Surrogate-model predictions

According to estimated r2SCAN+rVV10, Pnnm NiSb2(101) on Pm-3m SrTiO3(100) (remark: this method failed a lab check: work of separation) has a work of separation of 0.6 J/m².

According to estimated r2SCAN+rVV10, MnPt(001) [P4/mmm] on Cu2CdSnS4(001) [I-42m] (remark: this method failed a lab check: work of separation) has a work of separation of 2.3 J/m².

At the estimated r2SCAN+rVV10 level, ScB12(111) [Fm-3m] on ScB2(10-11) [P6/mmm] shows a work of separation of 4.4 J/m².

According to estimated r2SCAN+rVV10, Al(001) on a Li3PO4(010) (lithiophosphate structure) substrate (remark: this method failed a lab check: a work of adhesion's change between two substrates) has a work of separation of 0.5 J/m².

At the estimated r2SCAN+rVV10 level, LaCd(110) [Pm-3m] on AgCoO2(10-10) [P6_3/mmc] (remark: this method failed a lab check: work of separation) shows a work of separation of 2.7 J/m².

According to estimated r2SCAN+rVV10, ZnTe(110) [F-43m] on NaN3(01-12) [R-3m] has a work of separation of 0.2 J/m².

According to estimated r2SCAN+rVV10, I-4 ZnAl2Se4(100) on Pnnm RuAs2(010) has a work of separation of 0.6 J/m².

At the estimated r2SCAN+rVV10 level, LaZn(100) [Pm-3m] on CsCl(110) [Pm-3m] (remark: this method failed a lab check: work of separation) shows a work of separation of 0.4 J/m².

According to estimated r2SCAN+rVV10, P63/mmc NiAs(10-11) on Pnnm FeP2(101) (remark: this method failed a lab check: work of separation) has a work of separation of 2.6 J/m².

According to estimated r2SCAN+rVV10, V2AlC(0001) [P6_3/mmc] on KPrO2(10-14) [R-3m] (remark: this method failed a lab check: work of separation) has a work of separation of 1 J/m².

At the estimated r2SCAN+rVV10 level, ThIr5(10-10) [P6/mmm] on Zr3Te(110) [I-4] shows a work of separation of 5.7 J/m².

According to estimated r2SCAN+rVV10, LiI(100) [Fm-3m] on ZnSb2O6(100) [P4_2/mnm] has a work of separation of 0.6 J/m².